Within ML-r2SCAN, La2Pd8P [Amm2] is found to have a best-axis ρλ of 16.5 ×10⁻¹⁶ Ω m². Within ML-r2SCAN, LiCu2Al [Imm2] is found to have a best-axis ρλ of 7.9 ×10⁻¹⁶ Ω m². Within ML-r2SCAN, Mg5Sc2In3Ag5 [P6_3/mmc] is found to have a best-axis ρλ of 16.4 ×10⁻¹⁶ Ω m². Lu2MnSi4 [Amm2] was studied in ML-r2SCAN, where its best-axis ρλ equals 18.3 ×10⁻¹⁶ Ω m². CaPtAl5 [P4/mmm] was studied in ML-r2SCAN, where its best-axis ρλ equals 14.8 ×10⁻¹⁶ Ω m². Hf2NiIr9 [P4/mmm] was studied in ML-r2SCAN, where its best-axis ρλ equals 8.0 ×10⁻¹⁶ Ω m². SrRhIrP2 [C2/m] was studied in ML-r2SCAN, where its best-axis ρλ equals 15.1 ×10⁻¹⁶ Ω m². Cs3Zr26Au6 [Cmmm] was studied in ML-r2SCAN, where its best-axis ρλ equals 19.2 ×10⁻¹⁶ Ω m². ordered Ag2Ga2.5In0.5 [P4/mmm] was studied in ML-r2SCAN, where its best-axis ρλ equals 8.2 ×10⁻¹⁶ Ω m². Zr3Cu4Si4 [Immm] was studied in ML-r2SCAN, where its best-axis ρλ equals 14.5 ×10⁻¹⁶ Ω m². Within ML-r2SCAN, Ti6Fe6Sn2Sb [R3] is found to have a best-axis ρλ of 23.3 ×10⁻¹⁶ Ω m². AgOsTe4 [F222] was studied in ML-r2SCAN+rVV10, where its best-axis ρλ equals 28.2 ×10⁻¹⁶ Ω m². Within ML-r2SCAN, Fe2Rh4PdAl [P4/mmm] is found to have a best-axis ρλ of 13.8 ×10⁻¹⁶ Ω m². Within ML-r2SCAN, Ni2Cu [P-3m1] is found to have a best-axis ρλ of 5.87 ×10⁻¹⁶ Ω m². Within ML-r2SCAN, SrIrO3 [R-3c] is found to have a best-axis ρλ of 22.7 ×10⁻¹⁶ Ω m². LaMnRuC2 [I-4m2] was studied in ML-r2SCAN, where its best-axis ρλ equals 13.5 ×10⁻¹⁶ Ω m². Within ML-r2SCAN, Sr4ScIn5 [P4/mmm] is found to have a best-axis ρλ of 15.5 ×10⁻¹⁶ Ω m². Within ML-r2SCAN, PtRhTe4 [P2/m] is found to have a best-axis ρλ of 19.0 ×10⁻¹⁶ Ω m². SrMoS3 [Cmmm] was studied in ML-r2SCAN, where its best-axis ρλ equals 32.1 ×10⁻¹⁶ Ω m². Within ML-r2SCAN, Li6Al2AgGe3 [P2_1/m] is found to have a best-axis ρλ of 21.5 ×10⁻¹⁶ Ω m². Mg14NpFe42Ru7Rh8 [Pmn21] was studied in ML-r2SCAN, where its best-axis ρλ equals 16.6 ×10⁻¹⁶ Ω m². La3Ni2Al4 [C2/m] was studied in ML-r2SCAN, where its best-axis ρλ equals 19.5 ×10⁻¹⁶ Ω m². Within ML-r2SCAN, Ba3La3Al5Cu2Ag11 [Pmmm] is found to have a best-axis ρλ of 15.1 ×10⁻¹⁶ Ω m². Sc4OBrCl4 [Pmmn] was studied in ML-r2SCAN, where its best-axis ρλ equals 27.7 ×10⁻¹⁶ Ω m². Mg2Pt2CuGa [Ibam] was studied in ML-r2SCAN, where its best-axis ρλ equals 12.9 ×10⁻¹⁶ Ω m². Within ML-r2SCAN, LaPtIr [Imma] is found to have a best-axis ρλ of 14.6 ×10⁻¹⁶ Ω m². SrMg2Zn9InPd7 [I4mm] was studied in ML-r2SCAN, where its best-axis ρλ equals 13.6 ×10⁻¹⁶ Ω m². Ga3Te3Pd10Rh5 [P6_3/mmc] was studied in ML-r2SCAN, where its best-axis ρλ equals 18.7 ×10⁻¹⁶ Ω m². Cs3Rb3Nb9Zn4Ag2F9 [C2] was studied in ML-r2SCAN, where its best-axis ρλ equals 32.5 ×10⁻¹⁶ Ω m². Within ML-r2SCAN+rVV10, Ba18Ca6Ir4Ru3Rh3 [P3] is found to have a best-axis ρλ of 48.8 ×10⁻¹⁶ Ω m². BaFeCuPt [P2/m] was studied in ML-r2SCAN, where its best-axis ρλ equals 17.1 ×10⁻¹⁶ Ω m². Within ML-r2SCAN, ScHf2Ni4Y4 [Immm] is found to have a best-axis ρλ of 13.9 ×10⁻¹⁶ Ω m².